Surrogate-model predictions

formula, case, theory, fixed-charge binding energy for As_N(+1) + Mg_Al(-1) → As_N–Mg_Al(0) [eV]
wurtzite AlN, magnesium replacing an aluminum atom beside substitutional arsenic on the nitrogen sublattice, ML-HSE06, 0.9